Machine-learning estimates for materials that may not exist (not calculations)

Compound	Theory	Interfacial energy [J/m²]
ZrRh3/Si (001)	ML-r2SCAN meta-GGA	-1.09
TaSi2/c-BN (110)	ML-r2SCAN meta-GGA	4.03
V/ZnO (0001)	ML-r2SCAN meta-GGA	-2.82
RhBi2/Ga2AsSb (001)	ML-r2SCAN meta-GGA	0.58
ScNi/AlAs (110)	ML-r2SCAN meta-GGA	-0.20
TaMoN/ZnO (000-1)	ML-r2SCAN meta-GGA	-2.55
ScB2/AlP (001)	ML-r2SCAN meta-GGA	1.09
Sc2Pt/AlP (110)	ML-r2SCAN meta-GGA	-0.02
ScGa3 on CdS(0001)	ML-r2SCAN meta-GGA	-0.80
GdSi on Ga2AsSb(110)	ML-r2SCAN meta-GGA	-0.22
Ta/4H-SiC (0001)	ML-r2SCAN meta-GGA	0.92
NiBi2/SiGe (001)	ML-r2SCAN meta-GGA	0.36